These calculated values have been blurred a little, so none is exact.

System: In0.8125Ga0.1875As/In0.1875Al0.125Ga0.6875Sb on InAs(110); functional: approximate HSE06 + spin-orbit coupling; electron barrier from the first layer into the second: 1.05 eV.
With exchange and correlation described by approximate r²SCAN+rVV10 with HSE06 band edges, the valence offset (film less substrate) for F-43m ZnS(100) on Pbcn Rh2O3(100) is about -0.84 eV.
According to approximate HSE06 hybrid DFT, the transition level above valence band (-1/-2) for Ge on Al's site next to Zr on Al's site in wurtzite AlN (P63mc) (remark: the host may rearrange around Ge_Al–Zr_Al(-2)) equals 5.38 eV.
The binding energy (positive if they attract) (between neutral defects) that approximate HSE06 hybrid DFT assigns to a gallium-for-silicon substitution next to a beryllium-for-silicon substitution in 4H-silicon carbide is about 0.4 eV.
The work of separation obtained with approximate r²SCAN+rVV10 for an I$\bar{4}$2d CuInSe$_{2}$(110)/R3m BaTiO$_{3}$(11$\bar{2}$0) junction is about 0.93 J/m².
Approximate HSE06 + spin-orbit coupling | the junction between GaP$_{0.875}$As$_{0.125}$ and GaP on GaP(110) | hole barrier from the first layer into the second | about 0.21 eV
The approximate r²SCAN (Ansatz, on VASP's structure, spin orbit: False) prediction for the segregation energy from the bulk of As for Si in plane 1 (site 1, with 2 Pt and 2 Si as neighbours) at a contact of amorphous Pt0.50Si0.50 on Si, sample 2 is about -0.58 eV.
Density functional theory with approximate r2SCAN meta-GGA puts the metastable transition level above valence band (-1/-2) for a nitrogen-for-oxygen substitution next to a fluorine-for-oxygen substitution in theta-alumina at about 5.0 eV.
We report the approximate r2SCAN meta-GGA lowest energy found relative to the nearest pair (charge 0, 3.85 Å apart) for a tin substitutional next to a carbon substitutional in diamond cubic silicon (Fd$\bar{3}$m) as 0.19 eV.
According to approximate HSE06 hybrid DFT, the binding energy (positive if they attract) (between neutral defects) for the fluorine interstitial next to a nitrogen-for-carbon substitution in 4H-silicon carbide equals 3.8 eV.
Question: For the hydrogen interstitial next to a nitrogen monovacancy in wurtzite gallium nitride, what is the binding energy (positive if they attract) (v_N(+1) + H_i(-1) → v_N–H_i(0)) in approximate HSE06 hybrid DFT? Answer: 1.99 eV.
Approximate HSE06 hybrid DFT predicts the metastable transition level above valence band (0/-1) for a gallium-for-aluminum substitution next to a carbon-for-aluminum substitution in alpha-alumina (remark: C_Al–Ga_Al(-1) has rearranged away from the named sites) to be about 4.28 eV.
The predicted work of separation for BaNiO3(11-20) [P63/mmc] grown on NaH(100) [Fm-3m], using approximate r²SCAN+rVV10, is 0.97 J/m².
The shift of the electron barrier for the B-on-Si defect in atomic layer 5 (site 2, next to 4 Si atoms) of the Si/amorphous Ti$_{0.50}$Si$_{0.50}$ junction, sample 1, according to approximate r²SCAN (VASP, relaxed), is 0.81 eV.
